Ni3B on Ga2AsSb(110) was studied in ML-r²SCAN, where its specific interface energy γ$_i$ equals 0.8 J m⁻².